Within ML-r2SCAN+rVV10 with HSE06 band edges, tetragonal Gd2BiO2 (101) deposited on monoclinic HfZrO4 (001) [ferroelectric hafnia (100)], fit 3 (remark: this method failed a lab check; 4f levels left out) is found to have an electron barrier of 1.20 eV.

I4/mmm WSi2(101) on P-1 HfZrO4(101) [baddeleyite (-101)] was studied in ML-r2SCAN+rVV10 with HSE06 band edges (remark: this method failed a lab check), where its electron barrier equals 1.45 eV.

tetragonal ZrH2 (101) deposited on tetragonal SrMoO4 (001) was studied in ML-r2SCAN+rVV10 with HSE06 band edges (remark: this method failed a lab check), where its electron barrier equals 0.59 eV.

orthorhombic LaRh (010) deposited on tetragonal CaHCl (001) was studied in ML-r2SCAN+rVV10 with HSE06 band edges (remark: this method failed a lab check), where its electron barrier equals 0.51 eV.